Predictions of a model fitted to DFT for known or invented materials.

- amorphous Al67B17Zr16 oxynitride with 5% N: ML-r2SCAN with HSE06's shift (remark: a learned potential made the glass; this method failed a lab check) estimated Tauc gap 5.19 eV
- amorphous Si₀.₃₈B₀.₃₁Ge₀.₃₁O₁.₈₄₅: ML-r2SCAN with HSE06's shift (remark: a learned potential made the glass; this method failed a lab check) estimated Tauc gap 6.06 eV